A fitted model's guesses (not first-principles results).

At the ML-r2SCAN level, ZrTa3Nb2Co3Ni3Rh3 (Pmmm, #47) shows a crystal density of 11.5 g/cm^3.
At the ML-r²SCAN+rVV10 level, the CsCeSe2 (10-11) surface (R-3m, #166) shows an E − E_VBM of occupied surface states of 0.154 eV.
At the ML-r²SCAN+rVV10 level, Na2InAlSe4 (I-4, #82) (at 300 K) shows an ω at 90% κph accumulation of 95 cm⁻¹.
According to ML-r2SCAN, HfZrReRh (F-43m, #216) has a lowest plasmon excitation energy of 13.2 eV.
At the ML-r2SCAN level, Sc6ZnBi (Imma, #74) shows an E-modulus of 90 GPa.
According to ML-r²SCAN+U, CaOF (Imma, #74) has a max. phonon frequency of 873 cm⁻¹.
At the ML-r2SCAN level, a neutral Ti vacancy defect in TiIrO4 (P-62m, #189) (Ti-rich) shows a formation energy of the unrelaxed defect of 12.5 eV.
At the ML-r2SCAN level, a neutral S vacancy in Na2SeS4 (Pnma) (S-rich) shows a Δμ_tot of 0.00 μB.
At the ML-HSE06 with spin–orbit coupling level, the MgSe/AlSb interface, strained to ZnTe (001) shows an estimated band gap Eg of the second layer of 1.45 eV.
According to ML-r²SCAN with HSE06 band edges, Cl incorporated on the O sublattice in SrBi6O4(PO4)4 (P-1, #2) (remark: further charges may be stable) has a donor level (0/+) below Ec of 0.98 eV.
According to ML-r2SCAN, K5Pr4Si4O16Br (I-4) (at 300 K) has a c-axis lattice thermal conductivity of 2.00 W m-1 K-1.
At the ML-r²SCAN shifted to the HSE06 gap level, MgGe(InO3)2 (R-3, #148) shows a Vd of 33.8.